| Compound | Space group | Functional | DOS effective mass m$_d$* of the conduction band [m_0] |
|---|---|---|---|
| C$_{14}$H$_{13}$Li$_3$O$_3$Mo | P2$_1$, monoclinic | ML-r2SCAN+rVV10 | 9.5 |